Pa₁₂H₁₄Cl₂SiPd (space group Pmc2₁, orthorhombic)
functional: ML-r2SCAN+rVV10
predicted E_gap: 0.00 eV

BeO (10−10)–CuPd (110) interface
functional: ML-r2SCAN+rVV10 with HSE06 band edges
ΦBn: 5.64 eV

Sc2MoO6 (space group Aea2), W on Sc's site
functional: an ML model of the study of a defect (r2SCAN, against HSE06's band edges)
remark: further charges may be stable
ΔHf of the defect at EF = E_VBM + Eg/2 in its most favorable growth limit: -1.57 eV

V₂N₃ (space group Cm, monoclinic), (021) surface plane
functional: ML-r2SCAN
specific surface energy: 1.11 J/m²

Ba₄Mn₄(P₂NO₆)(P₂O₇)₃ (space group P1, triclinic)
functional: ML-r2SCAN+U
remark: without LO-TO splitting
highest Γ-point phonon frequency: 1236 cm-1

LaZrSnS (space group R3m, rhombohedral), S vacancy hopping, path: the easiest
functional: ML-r2SCAN+rVV10 on a learned potential's paths
migration energy barrier: 2.45 eV

NdEr₃S₆ (space group P2₁/m, monoclinic)
functional: ML-r2SCAN+rVV10, without spin-orbit coupling, averaged at 300 K, over all directions
average hole effective mass: 0.73 m₀

Ca-terminated CaZrO₃ (010)–Nb (110) interface
functional: ML-r2SCAN+rVV10 with HSE06 band edges
ΦBn: 1.01 eV

LaOF (001) on a Ca₄P₂O (110) substrate, coincidence cell 2
functional: ML-r2SCAN+rVV10 with HSE06 band edges
VBO (LaOF − Ca₄P₂O): -3.69 eV

Sn₃TeS₆O₂₇ (space group C2/c, monoclinic)
functional: ML-HSE06
predicted E_gap: 4.26 eV

amorphous Si₄₃As₁₈S₃₉
functional: an ML model of a learned potential
mass density (ρ): 2.46 g/cm³

ordered Hf₀.₂₅Ti₀.₇₅ZnAgS₃ (space group C2/m, monoclinic), (40-1) surface plane
functional: ML-r2SCAN+rVV10
specific surface energy: 0.63 J/m²